Calculated results with some random noise added

The F interstitial adjacent to C at the Ga position in GaN (gallium nitride) was studied in approximate HSE06 (remark: C_Ga–F_i can rearrange into a lower defect; F_i can rearrange into a lower defect), where its complex binding energy (> 0 is attractive) for C(Ga)• + F(i)′ ⇌ (C(Ga)–F(i))× equals 1.25 eV.